Predictions of a model fitted to DFT

Pb₃S(001) surface (Cmcm, orthorhombic) by ML-r²SCAN => directionally averaged tensile surface stress 0.15 N/m
MgWRu₂(110) surface (Fm3̄m, cubic) by ML-r²SCAN => directionally averaged tensile surface stress 3.14 N/m